Estimates for ideal, clean interfaces

formula; functional; remark; ideal work of separation [J/m²]
Rh(001) in contact with Ta2O5(110); ML-predicted r2SCAN+rVV10; this method failed a lab check: a work of adhesion's change between two substrates; 1.52
Ti(10-10) [P63/mmc]/In(001) [I4/mmm] stack; ML-predicted r2SCAN+rVV10; -; 3
Pd(111) [Fm-3m]/ZrC(100) [Fm-3m] stack; ML-predicted r2SCAN+rVV10; -; 3.22
I4/mcm CoSn2(100) on Pmmn Ag3Sn(100); ML-predicted r2SCAN+rVV10; -; 1.37
MnPd(001) [P4/mmm]/DyH2(110) [Fm-3m] stack; ML-predicted r2SCAN+rVV10; -; 1.99
Pnnm CuSe2(010) on Ima2 Ca2Al2O5(010); ML-predicted r2SCAN+rVV10; this method failed a lab check: work of separation; 0.84
CuAu(101) in contact with BaO(110); ML-predicted r2SCAN+rVV10; this method failed a lab check: a work of adhesion's change between two substrates; 0.99
Zn(0001) in contact with CeO2(111); ML-predicted r2SCAN+rVV10; this method failed a lab check: a work of adhesion's change between two substrates; 1.07
Ta3Al2C(110) [P4132]/Ni(110) [Fm-3m] stack; ML-predicted r2SCAN+rVV10; -; 4.47
Y3Ge4(001) [Cmcm]/CaZnF4(001) [I41/a] stack; ML-predicted r2SCAN+rVV10; this method failed a lab check: work of separation; 1.53
Ir(111) on Sr-ended SrMoO3(001) (cubic perovskite structure); ML-predicted r2SCAN+rVV10; this method has passed no lab check, and failed one on pairs that react; 1.73
Pt2Ge3(100) [Pnma]/MoTe2(0001) [P63/mmc] stack; ML-predicted r2SCAN+rVV10; this method failed a lab check: work of separation; 1.01
ZnS(110) [F-43m]/KNdS2(10-11) [R-3m] stack; ML-predicted r2SCAN+rVV10; -; 0.33
RuAl2(101) [Fddd]/BiOI(001) [P4/nmm] stack; ML-predicted r2SCAN+rVV10; -; 0.37
TaSi2(10-10) [P6422]/Pd3Sn(100) [Pm-3m] stack; ML-predicted r2SCAN+rVV10; -; 4
PdTe2(0001) [P-3m1]/TlErS2(0001) [R-3m] stack; ML-predicted r2SCAN+rVV10; this method failed a lab check: work of separation; 0.3
Pnma SrZnO2(001) on Fm-3m K2Te(111); ML-predicted r2SCAN+rVV10; -; 0.5
Fddd BaAu2P4(001) on F-43m GaP(110); ML-predicted r2SCAN+rVV10; -; 1.04
MnPt(110) [P4/mmm]/BaO(100) [Fm-3m] stack; ML-predicted r2SCAN+rVV10; this method failed a lab check: work of separation; 1.2
VNi3(101) [I4/mmm]/TiRu(111) [Pm-3m] stack; ML-predicted r2SCAN+rVV10; -; 5.43
Pt2Si3(10-10) [P63/mmc]/AgCu2PS4(010) [Pmn21] stack; ML-predicted r2SCAN+rVV10; this method failed a lab check: work of separation; 0.76
SmRh(110) [Pm-3m]/CuAu(001) [P4/mmm] stack; ML-predicted r2SCAN+rVV10; -; 3.18
R-3c Zr3O(0001) on F-43m BAs(100); ML-predicted r2SCAN+rVV10; this method failed a lab check: work of separation; 3.85
Xe(111) [Fm-3m]/Cu2HgSiTe4(110) [I-42m] stack; ML-predicted r2SCAN+rVV10; -; 0.18